{"formula": "Na3ScAs2Se6", "sg": "C2/m", "xc": "ML-r²SCAN with spin–orbit coupling", "spin-splitting strength α in the conduction band [eV Å]": 0.000}